# Approximate values from a learned model for real and hypothetical materials

compound  symmetry  method  result
MgCu₂/6H-SiC(0001̄) metal-semiconductor junction  -  ML-DFT-r2SCAN  interfacial energy σ 1.6 J/m2
Rb₂RhAgH₆ (rubidium rhodium silver hydride)  P3̄m1  ML-DFT-r2SCAN  bulk modulus 18 GPa